Estimated by a model fitted to DFT

At the surrogate DFT (r2SCAN) level, tungsten hopping between interstitial positions in polar orthorhombic hafnium oxide (Pca2$_{1}$, #29) (singly positive) shows a migration barrier of 2.61 eV.